Estimated by a model fitted to DFT

surrogate DFT-HSE06 predicts that an interstitial manganese atom adjacent to an interstitial manganese atom in monoclinic ZrO2 in P21/c (remark: shallow levels aren't counted) has an E(4+/6+) - E_VBM of 1.5 eV.
ML-estimated DFT-HSE06 predicts that Pd migration by the interstitial mechanism in ZnO in P63mc (wurtzite, charge +2) has a migration barrier of 1.04 eV.
estimated DFT-HSE06 gives magnesium at the silicon position adjacent to zirconium at the silicon position in β-Si3N4 in P63/m (remark: shallow levels aren't counted) an acceptor ionization energy (-/0) of 0.92 eV.
ML-estimated DFT-r2SCAN predicts that Fe_{i} diffusion in wurtzite AlN (3+ charge state) has a migration barrier of 2.01 eV.
estimated DFT-HSE06 predicts that nitrogen at the fluorine position adjacent to tungsten at the calcium position in alpha-CaF2 has a binding energy for N_{F}^{2-} + W_{Ca}^{-} -> (N_{F}-W_{Ca})^{3-} (energy released on pairing) of 0.22 eV.
ML-DFT-r2SCAN predicts that migration of the Re_{Hf}–Va_{Hf} pair in polar orthorhombic HfO2 (3- charge state) has a migration barrier of 3.11 eV.
ML-estimated DFT-HSE06 predicts that Al on Ga's site next to Ti on Ga's site in InGaZnO4 in P2/m (an ordered alloy) has a binding energy for Al_{Ga}^{0} + Ti_{Ga}^{+} -> (Al_{Ga}-Ti_{Ga})^{+} (energy released on pairing) of 0.04 eV.
ML-estimated DFT-HSE06 gives O on S's site next to Y on Mo's site in 2H-MoS2 in P63/mmc (remark: shallow levels aren't counted) an E(2-/-) - E_VBM of 0.78 eV.
ML-predicted DFT-r2SCAN gives interstitial vanadium diffusion in rhombohedral LaAlO3 (neutral charge state) a migration barrier of 1.7 eV.
estimated DFT-HSE06 predicts that P on O's site next to Ti on Ge's site in α-quartz GeO2 in P3121 (remark: shallow levels aren't counted) has an E(3+/4+) - E_VBM of 0.57 eV.
surrogate DFT-HSE06 predicts that fluorine at the oxygen position adjacent to a gallium self-interstitial in β-Ga2O3 in C2/m has a binding energy for F_{O}^{+} + Ga_{i}^{3+} -> (F_{O}-Ga_{i})^{4+} (energy released on pairing) of -1.16 eV.
ML-DFT-HSE06 gives Sr on Ga's site next to interstitial F in wurtzite GaN in P63mc (remark: shallow levels aren't counted) an E(0/+) - E_VBM of 0.37 eV.